Estimated by a model fitted to DFT

[surrogate r2SCAN+rVV10] Ba(110) on top of TiO₂(101) (anatase type) (remark: this method failed a lab check: a work of adhesion's change between two substrates): work of separation W_sep = 1.79 J/m²